Surrogate-model predictions

Calculations on S migration by the vacancy mechanism in SnO in P4/nmm (tetragonal, on O's site, paired with a vacancy of O, charge +2) with ML-r2SCAN yield a rate-limiting migration barrier of 1.47 eV.
With ML-r2SCAN, we obtain for vacancy-mediated C_N (V_N partner) carrying total charge -2 in orthorhombic Si2N2O a rate-limiting migration barrier of 4.54 eV.
With surrogate r2SCAN, we obtain for Si-site Sr with an adjacent Si vacancy in the +2 charge state in 3C-SiC a long-range migration barrier of 4.92 eV.
Calculations on C-site Fe with an adjacent C vacancy [0] in C (diamond-cubic) with ML-estimated r2SCAN yield an activation energy for migration of 7.97 eV.
Calculations on migration of interstitial phosphorus in Ge in Fd-3m (diamond-cubic, charge -1) with ML-r2SCAN yield an activation energy for migration of 0.63 eV.
Calculations on interstitial Co carrying total charge -1 in ZnSe in F-43m (zinc-blende) with ML-r2SCAN yield a migration enthalpy of 0.66 eV.
Calculations on Co migration by the interstitial mechanism in Y2O3 in Ia-3 (bixbyite, charge +3) with estimated r2SCAN yield a diffusion barrier of 1.67 eV.
Calculations on interstitially diffusing Co in the +1 charge state in HfO2 in P21/c (monoclinic) with ML-r2SCAN yield a rate-limiting migration barrier of 3 eV.